Surrogate-model predictions for possibly hypothetical materials.

When a P vacancy in SrGe<sub>7</sub>P<sub>10</sub> (No. 1) is calculated with ML-hybrid DFT (HSE06) (remark: further charges may be stable), the (0/-) defect level above the top of the valence band is 0.69 eV.
We ran ML-r2SCAN with hybrid band edges on Si with an amorphous Ta<sub>0.6</sub>Pr<sub>0.4</sub>O<sub>2.1</sub> overlayer (remark: a learned potential made the glass; this method failed a lab check; 4f levels left out) and found that its electron barrier height is 1.23 eV.
When Al0.875Ga0.125Sb/GaAs0.625Sb0.375 on GaSb(001) is calculated with ML-HSE06 + SOC (remark: this method failed a lab check), the valence band discontinuity ΔE<sub>v</sub> (positive if higher in Al<sub>0.875</sub>Ga<sub>0.125</sub>Sb) is -0.27 eV.
We ran ML-PBEsol+U on GeY2S4 (Fd-3m) and found that its static ε<sub>r</sub> is 22.1.
When Cs<sub>2</sub>K<sub>2</sub>BeO<sub>3</sub> (No. 2) is calculated with ML-DFT (r2SCAN), the electron effective mass m* is 0.47 m_e.
When CaNiPt<sub>3</sub> (No. 65) is calculated with ML-DFT (r2SCAN), the modulus of rigidity is 69 GPa.
We ran an ML model of a learned potential on amorphous Ge<sub>25</sub>Si<sub>14</sub>As<sub>21</sub>S<sub>40</sub> (at.%) and found that its mass density is 3.15 g/cc.
We ran ML-DFT (r2SCAN) on a (012)-oriented SrCu<sub>2</sub>(SeO<sub>3</sub>)<sub>2</sub>Br<sub>2</sub> surface (No. 4) (from the bulk band edges) and found that its VBM depth below vacuum is 6.39 eV.